Within ML-r²SCAN+rVV10, K2NpSbH2Br12 (space group P-1) is found to have a heat of formation of -1.13 eV/atom. Within ML-r2SCAN meta-GGA, Y10Ge3Se7 (space group C2/m) is found to have an estimated band gap of 0.00 eV. A dilute Ga solute in Fe (space group P63/mmc) was studied in ML-r²SCAN+rVV10, where its solution energy relative to the elemental solute equals -0.39 eV. BaInF5 (space group P3m1) was studied in ML-r2SCAN meta-GGA, where its m_h* equals 8.8 m₀. 4H silicon carbide (0001)B on a germanium selenide (100) (Pnma) substrate was studied in ML-r²SCAN+rVV10 with HSE06 band edges, where its VBO (film relative to the substrate) equals -0.78 eV. Within ML-r2SCAN meta-GGA, GaCuRuS3 (space group P-1) is found to have a m_e* of 0.87 m₀. Within ML-r2SCAN meta-GGA, the Si–Hf exchange defect in Hf7SiN8 (space group Pmn2_1) (charge: 0) is found to have a defect formation energy E_form of a closely spaced antisite pair of 2.61 eV. Within ML-r²SCAN+rVV10, arsenic (0001) (R-3m) grown on indium phosphide (111)B (F-43m), lattice match 2 (remark: this method failed a lab check) is found to have a work of separation per unit area of 0.57 J m⁻². FrAsCl4 (space group C2/m) was studied in ML-r²SCAN+rVV10, where its m_h* equals 3.8 m₀. Within ML-r²SCANh, FrCsCa2Hg2O4 (space group P6_3/mmc) is found to have an estimated band gap of 2.99 eV. Within ML-r2SCAN meta-GGA, the Nb–Ta exchange defect in Ta2NbRh9 (space group P4/mmm) (charge: 0) is found to have a defect formation energy E_form of a closely spaced antisite pair of -0.01 eV. A (0 0 1) slab of pentacalcium trialuminate (space group P2_1/c) (from the bulk band edges) was studied in ML-r2SCAN meta-GGA, where its VBM depth below vacuum equals 6.29 eV.